Estimates, from a fitted model

compound | ML-estimated a lattice parameter [angstroms]
Lu0.28Ce0.72AsO4 [I41/amd] = 6.93
tetragonal PdNb2 [I4/mmm, No. 139] = 3.187
In2Pd11 [I-43m] = 4.841
tetragonal Ho0.06Dy1.94Ni1.94Cd [P4/mbm, No. 127] = 7.47
tetragonal Ba2Co0.8Nb0.2O4 [I4/mmm, No. 139] = 6.74
V45B5Mn48.3Sc1.7 [Fm-3m] = 7.08
Sr3Sc2O5Fe2P2 [I4/mmm] = 3.886
tetragonal Mg2P0.72Ir4.95Ni0.05B2 [P4/mbm, No. 127] = 9.70
cubic CeSiRh3 [Pm-3m, No. 221] = 4.432
trigonal Sn0.69Pb0.31Sb4Te7 [P-3m1, No. 164] = 4.276
tetragonal K3NaSiO4 [I41/a, No. 88] = 9.81
SeZr [Fm-3m] = 4.577
Ce7Ni7.6Ge0.4In6 [P6/m] = 8.71